# ML estimates for known or invented materials

trigonal MgI₂O₆ [P3, #143], point defect Mgᵢ, optimal growth conditions for forming the defect; ML-r2SCAN+rVV10 with HSE06 band edges (remark: further charges may be stable); formation energy with the Fermi level at midgap 2.96 eV
CaYHf2N4 [Imma], (103) surface; an ML model of the study of adsorption in HSE06 (starting from r2SCAN's structures); HSE06 adsorption energy of CO -1.01 eV